These notes report only estimates from a machine-learned model of what the named methods would give, not calculations or measurements. Some random noise has been added.

Note on interstitial H neighboring interstitial Na (H(i)–Na(i)) in beta-Ga2O3: binding energy (energy cost of separating the pair) for neutral pair from neutral constituents with ML-predicted HSE06 is 0.6 eV.
In this work, the binding energy Eb (positive if bound) for neutral pair from neutral constituents for Au on Si's site next to interstitial Li in α-quartz SiO2 (P3221) at the ML-predicted HSE06 level is 5.6 eV.
For Pd on Sn's site next to S on O's site in rutile SnO2 (P42/mnm), ML-predicted HSE06 gives the association energy (energy released on pairing) for neutral defects as about 1.4 eV.
[ML-predicted HSE06] The E$_b$ (energy released on pairing) for neutral defects for Ge$_{Zr}$–Sb$_{Zr}$ in baddeleyite (zirconia) is 0.6 eV.
For an As–F defect pair (As_Ge–F_i) in α-quartz germanium dioxide, ML-predicted HSE06 gives the pair binding energy (neutral pair from neutral constituents, isolated defects minus complex) as 4.6 eV.
Here the binding energy of the complex for neutral pair from neutral constituents (energy released on pairing) for a nearest-neighbor B_{Ce}–C_{O} pair in ceria (ceric oxide) is given by ML-predicted HSE06 as 3.8 eV.
System: B on La's site next to Sb on O's site in hexagonal La2O3 (P-3m1); functional: ML-predicted HSE06; pairing energy (neutral pair from neutral constituents, positive if bound): 2.24 eV.
Note that the ML-predicted HSE06 E_bind (positive means attraction) for neutral pair from neutral constituents for a nearest-neighbor Pd_i–Zn_Ge pair in tetragonal germania is 4.9 eV.
Checked the ML-predicted HSE06 pair binding energy (neutral defects, isolated defects minus complex) for a vacancy of Si next to Bi on Si's site in beta-Si3N4 (P63/m) and got about 6.4 eV.
